# Approximate values from a learned model for possibly hypothetical materials

We ran ML-DFT (r2SCAN) on Pt2Sn6In21 [P-31m, no. 162] and found that its bulk modulus is 47.5 GPa.